| crystal | space group | functional | effective mass of electrons [m_e] |
|---|---|---|---|
| PrCs₂F₅ | Pnma, orthorhombic | ML-r2SCAN+rVV10 | 0.60 |